ML estimates for real and hypothetical materials (not first-principles results)

Compound	Space group	Theory	Elastic shear modulus [GPa]
hexagonal MgGa8Se9S2	P-6m2	ML-r2SCAN	16.0
tetragonal BaAu2Ga2	P4/nmm	ML-r2SCAN	20.4
Fe3Ni3Pd4Au4	C2/m	ML-LDA	61
Rb2U2VS6	C2/m	ML-r²SCAN+rVV10	21.5
trigonal Ni2Cr2Ge2S9	P-3c1	ML-r²SCAN+U	42.9
monoclinic La9Gd7In14Co10	P21/m	ML-r2SCAN	29.2
LaYBr2O2	P-1	ML-r²SCAN+rVV10	22.0
triclinic Mg2Zn2GeSi2As6S	P1	ML-r2SCAN	35.3
hexagonal Rb5AuP2	P63/mmc	ML-r²SCAN+rVV10	8.0
Zr3Ta3Ti3V3N11	P-3c1	ML-r2SCAN	173
tetragonal Ni2Pd9Ag	P4/mmm	ML-r2SCAN	55
Sc10Ag2OsRu9W	P3m1	ML-r2SCAN	64
NaHfO(AsO4)	C2/c	ML-r2SCAN	43.1
triclinic Ti8MnTe3N7	P1	ML-r2SCAN	70
orthorhombic Nb2CrZr3	Ibam	ML-r2SCAN	35.2
YVSe2	R-3m	ML-r2SCAN	42.3